Surrogate-model predictions

Crystal, Case, Method, Migration barrier [eV]
zinc blende GaP, "copper diffusing interstitially, q=+2", ML-estimated r²SCAN, 0.57